amorphous SiO2/HfO2 with an oxide layer of 75% Rb and 25% Sm was studied in ML-DFT-r2SCAN (remark: a learned potential made the glass; this method failed a lab check; the HfO2 is largely crystalline), where its threshold shift equals -1.75 V.

Within ML-DFT-r2SCAN, amorphous SiO2/HfO2 with a mixed-oxide dipole layer (75% Ta, 25% Y) (remark: a learned potential made the glass; this method failed a lab check; the HfO2 is largely crystalline) is found to have a threshold shift of -0.17 V.

amorphous SiO2/HfO2 with a mixed-oxide dipole layer (50% La, 50% Tc) was studied in ML-DFT-r2SCAN (remark: a learned potential made the glass; this method failed a lab check; the HfO2 is largely crystalline), where its threshold shift equals -0.47 V.

amorphous SiO2/HfO2 with a mixed-oxide dipole layer (75% Ag, 25% Mg) was studied in ML-DFT-r2SCAN (remark: a learned potential made the glass; this method failed a lab check; the HfO2 is largely crystalline), where its threshold shift equals -0.86 V.

Within ML-DFT-r2SCAN, amorphous SiO2/HfO2 with a mixed-oxide dipole layer (50% B, 50% Mg) (remark: a learned potential made the glass; this method failed a lab check; the HfO2 is largely crystalline) is found to have a threshold shift of -0.28 V.

amorphous SiO2/HfO2 with a mixed-oxide dipole layer (75% Ce, 25% Sm) was studied in ML-DFT-r2SCAN (remark: a learned potential made the glass; this method failed a lab check; the HfO2 is largely crystalline), where its threshold shift equals -0.48 V.

Within ML-DFT-r2SCAN, amorphous SiO2/HfO2 with an oxide layer of 50% W and 50% Ti (remark: a learned potential made the glass; this method failed a lab check; the HfO2 is largely crystalline) is found to have a threshold shift of -0.18 V.

Within ML-DFT-r2SCAN, amorphous SiO2/HfO2 with an oxide layer of 75% Mg and 25% Be (remark: a learned potential made the glass; this method failed a lab check; the HfO2 is largely crystalline) is found to have a threshold shift of -0.26 V.

amorphous SiO2/HfO2 with an oxide layer of 75% Zr and 25% Ca was studied in ML-DFT-r2SCAN (remark: a learned potential made the glass; this method failed a lab check; the HfO2 is largely crystalline), where its threshold shift equals -0.30 V.

Within ML-DFT-r2SCAN, amorphous SiO2/HfO2 with a mixed-oxide dipole layer (75% Al, 25% Lu) (remark: a learned potential made the glass; this method failed a lab check; the HfO2 is largely crystalline) is found to have a threshold shift of 0.03 V.

amorphous SiO2/HfO2 with a mixed-oxide dipole layer (75% Sc, 25% La) was studied in ML-DFT-r2SCAN (remark: a learned potential made the glass; this method failed a lab check; the HfO2 is largely crystalline), where its threshold shift equals -0.28 V.

Within ML-DFT-r2SCAN, amorphous SiO2/HfO2 with a mixed-oxide dipole layer (75% Pb, 25% Ti) (remark: a learned potential made the glass; this method failed a lab check; the HfO2 is largely crystalline) is found to have a threshold shift of -0.74 V.

amorphous SiO2/HfO2 with a mixed-oxide dipole layer (75% Ac, 25% W) was studied in ML-DFT-r2SCAN (remark: a learned potential made the glass; this method failed a lab check; the HfO2 is largely crystalline), where its threshold shift equals -0.51 V.

amorphous SiO2/HfO2 with a mixed-oxide dipole layer (75% Sc, 25% Sm) was studied in ML-DFT-r2SCAN (remark: a learned potential made the glass; this method failed a lab check; the HfO2 is largely crystalline), where its threshold shift equals -0.22 V.

Within ML-DFT-r2SCAN, amorphous SiO2/HfO2 with a mixed-oxide dipole layer (75% P, 25% Y) (remark: a learned potential made the glass; this method failed a lab check; the HfO2 is largely crystalline) is found to have a threshold shift of -0.41 V.

Within ML-DFT-r2SCAN, amorphous SiO2/HfO2 with a mixed-oxide dipole layer (75% Mg, 25% Th) (remark: a learned potential made the glass; this method failed a lab check; the HfO2 is largely crystalline) is found to have a threshold shift of -0.34 V.